Estimated by a model fitted to DFT

Q: What does ML-r²SCAN+rVV10 give for a tetragonal Zr₂Ni(101)/orthorhombic tetraindium triselenide (010) junction (remark: this method failed a lab check: work of separation)?
A: The work of separation is 1.99 J/m^2.

Q: What does ML-r²SCAN+rVV10 give for an orthorhombic Ir₂Si(010)/tantalum nitride (101̄1) [P6̄2m] junction?
A: The work of separation is 3.8 J/m^2.

Q: What does ML-r²SCAN+rVV10 give for a cubic TiW(100) [bcc (100)]/trirutile magnesium antimonate (100) junction (remark: this method failed a lab check: work of separation)?
A: The work of separation is 4.15 J/m^2.

Q: What does ML-r²SCAN+rVV10 give for an orthorhombic Pd₃Te₂(010)/tetragonal titanium diantimonide (101) junction?
A: The work of separation is 1.85 J/m^2.

Q: What does ML-r²SCAN+rVV10 give for a hexagonal Nb₂AlC(0001)/hexagonal Sc₅Si₃(0001) junction?
A: The work of separation is 4.18 J/m^2.

Q: What does ML-r²SCAN+rVV10 give for an orthorhombic Ta₅B₆(010)/hafnium oxide (010) [Pbca] junction (remark: this method failed a lab check: work of separation)?
A: The work of separation is 2.28 J/m^2.

Q: What does ML-r²SCAN+rVV10 give for an orthorhombic Gd₃NbO₇(100)/orthorhombic calcium chloride (010) junction?
A: The work of separation is 1.15 J/m^2.

Task: estimate the ML-r²SCAN+rVV10 result for a tetragonal molybdenum dioxide (100)/L-Mg₂NF(101) junction (remark: this method failed a lab check: work of separation).
Answer: work of separation 1.07 J/m^2

Task: estimate the ML-r²SCAN+rVV10 result for a tetragonal Ta₂Ni(211)/α-BiTaO₄(010) junction (remark: this method failed a lab check: work of separation).
Answer: work of separation 2.15 J/m^2

Task: estimate the ML-r²SCAN+rVV10 result for an orthorhombic molybdenum diphosphide (111)/ε-GaSe(0001) junction (remark: this method failed a lab check: work of separation).
Answer: work of separation 0.32 J/m^2

Q: What does ML-r²SCAN+rVV10 give for a cubic AuZn(100)/A15 Nb₃Au(100) junction?
A: The work of separation is 3.63 J/m^2.

Task: estimate the ML-r²SCAN+rVV10 result for a monoclinic Nb₂Se(001)/cubic FeCo(110) junction.
Answer: work of separation 2.36 J/m^2

Q: What does ML-r²SCAN+rVV10 give for R32 Ni3S2(01-12) on Pm-3m TiIr3(110)?
A: The work of separation is 4.64 J/m^2.

Q: What does ML-r²SCAN+rVV10 give for a fcc platinum(110)/tetragonal CsAgO(110) junction (remark: this method failed a lab check: work of separation)?
A: The work of separation is 1.12 J/m^2.

Task: estimate the ML-r²SCAN+rVV10 result for a bcc cesium(100)/rutile ruthenium dioxide (110) junction.
Answer: work of separation 1.79 J/m^2

Q: What does ML-r²SCAN+rVV10 give for an orthorhombic chrome carbide (001)/fcc silver(110) junction?
A: The work of separation is 2.54 J/m^2.

Task: estimate the ML-r²SCAN+rVV10 result for a cubic YMg(111)/cubic scandium arsenide (100) junction.
Answer: work of separation 1.45 J/m^2

Q: What does ML-r²SCAN+rVV10 give for a cubic LaPt₂(111)/hexagonal Ti₂GaC(0001) junction?
A: The work of separation is 3.48 J/m^2.

Task: estimate the ML-r²SCAN+rVV10 result for a monoclinic Cu₂SiS₃(010)/cubic carbon(110) junction.
Answer: work of separation 1.57 J/m^2

Q: What does ML-r²SCAN+rVV10 give for a perovskite gadolinium orthogallate (001)/cubic aluminum phosphide (110) junction?
A: The work of separation is 2.07 J/m^2.

Task: estimate the ML-r²SCAN+rVV10 result for Fm-3m BaSe(100) on R-3m AgInO2(01-12).
Answer: work of separation 0.79 J/m^2

Q: What does ML-r²SCAN+rVV10 give for a trigonal barium zincate (011̄2)/cubic aluminum arsenide (110) junction?
A: The work of separation is 1.5 J/m^2.

Q: What does ML-r²SCAN+rVV10 give for the lanthanum(001)/diamond-type carbon(111) interface (remark: this method failed its lab check)?
A: The work of separation is 1.73 J/m^2.

Task: estimate the ML-r²SCAN+rVV10 result for P-3m1 PtSe2(0001) on P63/mcm Hf5Ge3(10-10).
Answer: work of separation 2.28 J/m^2

Task: estimate the ML-r²SCAN+rVV10 result for Fm-3m NaCl(100) on I41/amd ScPO4(110).
Answer: work of separation 0.31 J/m^2

Task: estimate the ML-r²SCAN+rVV10 result for a rock-salt erbium arsenide (100)/tetragonal zirconium trialuminide (001) junction.
Answer: work of separation 2.01 J/m^2

Task: estimate the ML-r²SCAN+rVV10 result for a fcc rhodium(100)/orthorhombic nickel germanide (011) junction.
Answer: work of separation 3.75 J/m^2

Task: estimate the ML-r²SCAN+rVV10 result for P63/mmc Nd(0001) on C2/c Ta2O5(100) (remark: this method failed a lab check: work of separation).
Answer: work of separation 1.85 J/m^2

Q: What does ML-r²SCAN+rVV10 give for a grossite calcium dialuminate (110)/tetragonal rubidium tetrafluoroaluminate (100) junction?
A: The work of separation is 1.37 J/m^2.

Task: estimate the ML-r²SCAN+rVV10 result for a bcc lithium(110)/trigonal magnesium bromide (0001) junction (remark: this method failed a lab check: work of separation).
Answer: work of separation 0.27 J/m^2

Task: estimate the ML-r²SCAN+rVV10 result for Fm-3m Li2Se(110) on Fddd InOF(101).
Answer: work of separation 1.25 J/m^2

Q: What does ML-r²SCAN+rVV10 give for Fm-3m NbC(100) on I41/amd YSi2(001)?
A: The work of separation is 1.34 J/m^2.